Note: every value here is a machine-learned estimate of the named method's result; none was calculated or measured. Some random noise has been added.

ML-predicted DFT (r2SCAN) relaxed separation energy per unit area for Au(111) on NbSi₂(112̄1) with an amount of Zr equivalent to 0.94 ML where the two meet (remark: not checked against measurements): about 3.61 J/m^2.
Our ML-predicted DFT (r2SCAN) estimate of the work of separation (relaxed, with the impurity staying on whichever surface gives the lower energy) for Au(001) on TaB(101) with 2.5e14 atoms/cm² of B where the two meet (remark: not checked against measurements) is 2.65 J/m^2.
For the Ni(111)-on-Hf-terminated SrHfO₃(010) interface carrying C at a coverage of 2/3 ML (remark: this method failed a lab check: a work of adhesion's change between two substrates), the work of adhesion (energy per area to part the interface into relaxed surfaces, leaving the impurity where the energy is lower) expected from ML-predicted r²SCAN+rVV10 is 0.8 J/m^2.
For W(110) on AlF₃(011̄2) with 5.6e14 S atoms per square centimetre where the two meet (remark: this method failed a lab check: a work of adhesion's change between two substrates), the work of adhesion (energy per area to part the interface into relaxed surfaces, leaving the impurity where the energy is lower) at the ML-predicted r²SCAN+rVV10 level of theory is about 0.5 J/m^2.
Applied to the Mg(0001)/Sc₂O₃(110) interface with Zr at a coverage of 0.20 ML (remark: this method failed a lab check: a work of adhesion's change between two substrates), ML-predicted r²SCAN+rVV10 gives the relaxed work of adhesion as about 1.3 J/m^2.
Q: What is the ML-predicted DFT (r2SCAN) work of separation (relaxed separated slabs minus the joined interface, per unit area, with the impurity on its preferred side) for Pt(111) deposited over 3.0 atoms of S per square nanometre on Li₂SiO₃(100) (remark: not checked against measurements)? A: 0.3 J/m^2.
For the impurity-modified work of separation for CoAl(110) on WSi-terminated W₅Si₃(110) with 9.7 atoms of N per square nanometre where the two meet (remark: not checked against measurements), the ML-predicted DFT (r2SCAN) value is 2.0 J/m^2.
The ML-predicted r²SCAN+rVV10 number for the relaxed interfacial work of separation of an interface holding Al at a coverage of 0.83 ML between Ba(110) and MgO(001) (remark: this method failed a lab check: a work of adhesion's change between two substrates) is 0.3 J/m^2.
In this work, the film-substrate work of separation (including relaxation, with the impurity remaining on the surface where it is more stable) for the interface between Ag(001) and tetragonal zirconia-structured ZrO₂(001) containing F at a coverage of 0.62 ML (remark: this method failed a lab check: a work of adhesion's change between two substrates) at the ML-predicted r²SCAN+rVV10 level is 1.4 J/m^2.
In ML-predicted DFT (r2SCAN), the interfacial work of separation associated with an interface holding 6.5 Si atoms per square nanometre between TiAl(101) and Al-terminated Ti₂AlN(0001) (remark: not checked against measurements) is 1.8 J/m^2.
